- orthorhombic Li₂SeO₃F₂ [Pnma]: ML-r²SCAN+U and HSE06 static dielectric constant 6.39
- tetragonal Ni₄Hf₃As₄ [I-42m]: ML-r²SCAN+rVV10 mean linear thermal expansion at 300 K 8.4 ppm/K
- amorphous Sb12Si13Se75: ML-r²SCAN+rVV10 (remark: a learned potential made the glass) density 4.19 g/cm³
- orthorhombic BrF₅ [Cmc2₁]: ML-r²SCAN+rVV10 hole mass 3.9 m_e